A fitted model's guesses for possibly hypothetical materials

Calculations on CuZn(110) deposited on scheelite-type CaWO<sub>4</sub>(001) with ML-r2SCAN+rVV10 with HSE06 band edges yield an electron barrier of 1.20 eV.